Approximate values from a learned model for materials that may not exist.

1. ordered In₀.₂₅Al₀.₇₅P (P4̄3m), Zn_Al center, in the growth that favours it most: ML-r2SCAN with HSE06 band edges (remark: further charges may be stable) defect formation energy at mid-gap 0.23 eV
2. BeZn₃PoTe₃ (R3m), Y_Po center, in the growth that favours it most: ML-r2SCAN with HSE06 band edges (remark: further charges may be stable) defect formation energy at mid-gap 2.86 eV
3. SnGeS2 (R3m), F on S's site, in the growth that favours it most: ML-r2SCAN+rVV10 with HSE06 band edges (remark: further charges may be stable) defect formation energy at mid-gap 0.99 eV
4. ZnBeSi₂As₄ (I4̄), Na_Zn center: an ML model of the study of a defect (r2SCAN, against HSE06's band edges) (remark: further charges may be stable) E_form (mid-gap Fermi level, growth conditions favoring the defect) 1.46 eV
5. TcSeS (P6̄m2), vanadium substitutional on Tc, in the growth that favours it most: ML-r2SCAN+rVV10 with HSE06 band edges (remark: further charges may be stable) defect formation energy at mid-gap 0.27 eV
6. Al₆ZnGeP₈ (Pmn2₁), Mg_Al center: an ML model of the study of a defect (r2SCAN, against HSE06's band edges, with one trapped carrier's self-interaction removed) (remark: further charges may be stable) E_form (mid-gap Fermi level, growth conditions favoring the defect) 0.62 eV
7. NbTaCu₆Se₈ (F4̄3m), As_Se center, in the growth that favours it most: ML-r2SCAN with HSE06 band edges (remark: further charges may be stable) defect formation energy at mid-gap 0.75 eV
8. MgSeO₄ (Cmcm), N_O center, in the growth that favours it most: ML-r2SCAN with HSE06 band edges (remark: further charges may be stable) defect formation energy at mid-gap 4.97 eV